Rough figures, taken from calculations and perturbed at random

When the P_N substitutional defect immediately neighbouring Ca occupying one Ga site in wurtzite GaN [P63mc] is calculated with approximate HSE06 (remark: Ca_Ga–P_N can rearrange into a lower defect), the reaction energy gain for Ca_Ga(0) + P_N(+1) → Ca_Ga–P_N(+1) is 0.74 eV. We ran approximate HSE06 on Ti on Hf's site next to interstitial Li in monoclinic HfO2 and found that its charge-neutral pair binding energy is 2.87 eV. We ran approximate HSE06 on Mg on Zr's site next to Sc on Zr's site in monoclinic ZrO2 (remark: the host may rearrange around Mg_Zr–Sc_Zr(0)) and found that its neutral complex dissociation energy is 1.41 eV. When C on Si's site next to Sb on Si's site in silicon is calculated with approximate HSE06, the stabilization energy of the pair in C_Si(0) + Sb_Si(+1) → C_Si–Sb_Si(+1) is -0.25 eV. We ran approximate HSE06 on a vacant oxygen site beside an oxygen vacancy in hexagonal La2O3 (remark: v_O–v_O(+4) may not be converged) and found that its stabilization energy of the pair in v_O(+2) + v_O(+2) → v_O–v_O(+4) is -0.42 eV. When the nearest-neighbour pair of a vacancy on the N sublattice and a single Ge atom replacing Si in β-Si3N4 [P63/m] is calculated with approximate HSE06, the binding energy (positive if they attract) (between neutral defects) is 1.18 eV.